Surrogate-model predictions

1. HfO₂ in Pca2₁, no. 29, defect pair of Sc substituting for Hf and Lu substituting for Hf (Sc_{Hf}–Lu_{Hf}): ML-estimated HSE06 (remark: shallow levels aren't counted) (0/-2) level relative to the valence band maximum 1.13 eV
2. 4H-SiC, defect pair of an interstitial N atom and Ga substituting for Si (Nᵢ–Ga_{Si}): surrogate HSE06 E_bind (positive means attraction) for (Ga_{Si}-Nᵢ)⁺¹ formed from Ga_{Si}⁰ + Nᵢ⁺¹ 1.15 eV
3. theta-Al₂O₃, defect pair of an interstitial F atom and Ti substituting for Al (Fᵢ–Ti_{Al}): ML-HSE06 E_bind (positive means attraction) for (Ti_{Al}-Fᵢ)⁻² formed from Ti_{Al}⁻¹ + Fᵢ⁻¹ 0.01 eV
4. bixbyite In2O3 in Ia-3, Hf on In's site next to Sr on In's site: surrogate HSE06 E_bind (positive means attraction) for (Hf_{In}-Sr_{In})⁺¹ formed from Hf_{In}⁺¹ + Sr_{In}⁰ 0.27 eV
5. diamond cubic Si in Fd-3m, Br on Si's site next to interstitial Mn: ML-predicted HSE06 E_bind (positive means attraction) for (Br_{Si}-Mnᵢ)⁺² formed from Br_{Si}⁺¹ + Mnᵢ⁺¹ 0.71 eV
6. zircon-type HfSiO₄ in I4₁/amd, no. 141, Fe hopping between interstitial positions, q = +1: surrogate r2SCAN migration barrier 0.52 eV
7. α-quartz SiO₂ in P3₂21, no. 154, defect pair of P substituting for O and B substituting for Si (P_{O}–B_{Si}): estimated HSE06 E_bind (positive means attraction) for (B_{Si}-P_{O})⁺⁴ formed from B_{Si}⁺¹ + P_{O}⁺³ 5.32 eV
8. cubic BAs in F-43m, Ag on B's site next to Si on B's site: ML-HSE06 E_bind (positive means attraction) for (Ag_{B}-Si_{B})⁺¹ formed from Ag_{B}⁰ + Si_{B}⁺¹ 0.2 eV
9. monoclinic ZrO2 in P21/c, Re on Zr's site next to Ti on Zr's site: ML-predicted HSE06 (remark: shallow levels aren't counted) (+3/+2) level relative to the valence band maximum 2.24 eV
10. HfZrO4 in Pc, Sc on Zr's site next to W on Hf's site, an ordered alloy: estimated HSE06 (remark: shallow levels aren't counted) (-2/-4) level relative to the valence band maximum 5.12 eV
11. wurtzite GaN in P6₃mc, no. 186, migration of the Zn_{Ga}–V_{Ga} pair, q = -3: ML-r2SCAN migration barrier 2.23 eV
12. C in Fd-3m, S on C's site next to interstitial N: ML-estimated HSE06 E_bind (positive means attraction) for (S_{C}-Nᵢ)⁻¹ formed from S_{C}⁰ + Nᵢ⁻¹ 2.37 eV
13. diamond-cubic Ge in Fd-3m, no. 227, defect pair of a substitutional Ta dopant and a substitutional F dopant (Ta_{Ge}–F_{Ge}): ML-HSE06 E_bind (positive means attraction) for (F_{Ge}-Ta_{Ge})⁺¹ formed from F_{Ge}⁰ + Ta_{Ge}⁺¹ 1.16 eV
14. BN in F-43m, no. 216, defect pair of Sc substituting for B and Li substituting for B (Sc_{B}–Li_{B}): surrogate HSE06 (remark: shallow levels aren't counted) (0/-1) level's depth below the conduction band minimum 4.32 eV
15. InGaZnO4 in P2/m, Ag on In's site next to Ta on Zn's site, an ordered alloy: surrogate HSE06 (remark: shallow levels aren't counted) (+1/0) level's depth below the conduction band minimum 0.01 eV
16. wurtzite AlN in P63mc, Cl on N's site next to Mg on Al's site: surrogate HSE06 E_bind (positive means attraction) for p-type limit, EF = Ev 0.87 eV
17. monoclinic Ga₂O₃, defect pair of an interstitial Na atom and S substituting for O (Naᵢ–S_{O}): ML-predicted HSE06 (remark: shallow levels aren't counted) (+5/+3) level relative to the valence band maximum 0.88 eV
18. bixbyite Y₂O₃ in Ia-3, no. 206, B hopping between interstitial positions, q = +3: surrogate HSE06 migration barrier 2.07 eV
19. beta-Si₃N₄, defect pair of Se substituting for N and K substituting for Si (Se_{N}–K_{Si}): ML-estimated HSE06 (remark: shallow levels aren't counted) (-1/-2) level relative to the valence band maximum 2.37 eV
20. CuAu-type In₀.₅Ga₀.₅As, defect pair of Ta substituting for Ga and Cl substituting for As (Ta_{Ga}–Cl_{As}), alloy with ordered site occupancy: ML-predicted HSE06 E_bind (positive means attraction) for n-type limit, EF = Ec 0.68 eV
21. wurtzite ZnO in P6₃mc, no. 186, migration of the N_{O}–V_{O} pair, q = -1: ML-r2SCAN migration barrier 2.64 eV
22. zinc-blende CdTe in F-43m, no. 216, Ge hopping between interstitial positions, q = +4: estimated r2SCAN migration barrier 1.24 eV
23. zinc-blende GaP in F-43m, no. 216, defect pair of C substituting for P and Br substituting for P (C_{P}–Br_{P}): surrogate HSE06 (remark: shallow levels aren't counted) (0/-1) level relative to the valence band maximum 1.91 eV